ML estimates for known or invented materials.

Compound & Space group & Case & Method & Remark & Result \\
\hline
InGaAs (In fraction 0.875)–In$_{0.5}$Al$_{0.4375}$Ga$_{0.0625}$As heterointerface (substrate: GaSb(001)) & - & - & ML-HSE06 + SOC & this method failed a lab check & conduction band step from In$_{0.875}$Ga$_{0.125}$As to In$_{0.5}$Al$_{0.4375}$Ga$_{0.0625}$As 0.54 eV \\
Pnma GeS(001) on F-43m AlP(110), fit 4 & - & - & ML-r²SCAN+rVV10 & this method failed a lab check & interfacial work of separation 0.63 J/m^2 \\
RaCa$_3$Cd$_4$H$_4$N$_4$ & Cmm2, No. 35 & - & ML-r2SCAN & - & hole eff. mass 1.30 m_e \\
C$_5$H$_2$N$_2$O$_6$U & C2/c, No. 15 & Co-for-U substitution, in the growth limit that most favours this defect & ML-r²SCAN with HSE06 band edges & further charges may be stable & formation energy (E$_F$ = E$_g$/2) 4.29 eV \\
KLaPd & P-3m1 & neutral Pd vacancy, Pd-rich & ML-r2SCAN & - & E$_{form}$ 1.51 eV \\
a-HfCaLaZrO$_x$ (Hf:Ca:La:Zr = 40:28:17:15) & - & - & ML-r²SCAN+rVV10 & a learned potential made the glass & Young's modulus 106 GPa \\
amorphous bismuth aluminum oxide (Bi$_{0.83}$Al$_{0.17}$O$_{1.5}$) & - & - & ML-r2SCAN & a learned potential made the glass & low-frequency dielectric constant 22.9 \\
lithium silver fluoride (Li$_4$AgF$_5$) & Immm, No. 71 & - & ML-r2SCAN & - & electron effective mass m* 0.74 m_e \\
RbTiGeF$_7$ & P4/m, No. 83 & - & ML-HSE06 & - & electronic dielectric constant 2.42 \\
Te2BrI & C2/m & - & ML-r²SCAN+rVV10 & - & electron effective mass m* 0.257 m_e \\
monolayer WSe$_2$ channel with an amorphous Al$_{0.7}$Ga$_{0.3}$O$_{1.09}$N$_{0.27}$ dielectric & - & - & ML-r²SCAN with hybrid band edges & a learned potential made the glass; this method failed a lab check & conduction band offset (CBO, Al$_{0.7}$Ga$_{0.3}$O$_{1.09}$N$_{0.27}$ relative to WSe$_2$) 0.51 eV \\
BaFe2S4 & Fddd & (001) surface, from the bulk band edges & ML-HSE06 & - & ionization potential (IP) 5.84 eV \\
Cu3Au-type NbIr$_3$(111) covered by cubic TmAu(111) & - & - & ML-r²SCAN+rVV10 & this method failed a lab check & interfacial work of separation 3.54 J/m^2 \\
ordered MgI$_{1.5}$Br$_{0.5}$ & C2/m, No. 12 & - & ML-r²SCAN and r²SCAN+rVV10 & - & electronic dielectric constant 3.76 \\
C$_{18}$H$_{14}$N$_4$O$_2$ & P$\bar{1}$, No. 2 & - & ML-r²SCAN+rVV10 & - & hole eff. mass 6.5 m_e \\
amorphous Si67Mg33 oxynitride with 29% N & - & - & an ML model of a learned potential & - & volumetric mass density 2.68 g/cm³ \\
amorphous Si62Fe20Sr18 oxynitride with 60% N & - & - & ML-r²SCAN with HSE06's shift & a learned potential made the glass; this method failed a lab check & predicted Tauc bandgap E$_g$ 3.73 eV \\
NaGdCaWO$_6$ & P2$_1$, No. 4 & T = 300 K & ML-r2SCAN & - & k$_L$ (no isotope scattering) 2.42 W/(m K) \\
Mg8HgBi10Au4 & P312 & (2-1-12) surface & ML-r²SCAN+rVV10 & - & work function Φ 4.25 eV \\
In$_{0.5}$Al$_{0.5}$As$_{0.5625}$Sb$_{0.4375}$–InAsP (P fraction 0.875) heterointerface (substrate: InP(001)) & - & - & ML-HSE06 + SOC & this method failed a lab check & conduction band step from In$_{0.5}$Al$_{0.5}$As$_{0.5625}$Sb$_{0.4375}$ to InAs$_{0.125}$P$_{0.875}$ -0.51 eV \\
GeSb2Se & R3m & - & ML-HSE06 & - & predicted band gap 0.00 eV \\
ZnFeCuSnSe4 & P-1 & Sn on Cu's site & ML-r²SCAN with HSE06 band edges & further charges may be stable & (+/0) thermodynamic transition level above the valence band edge 1.21 eV \\
a-BiLaPbTiO$_x$ (Bi:La:Pb:Ti = 34:33:22:11) & - & - & ML-r²SCAN+rVV10 & a learned potential made the glass & formation energy -2.38 eV/atom \\
CuBe$_2$BS$_4$ & Pnma, No. 62 & B monovacancy & ML-r²SCAN+rVV10 with HSE06 band edges & further charges may be stable & (0/-) thermodynamic transition level above the valence band edge 0.75 eV \\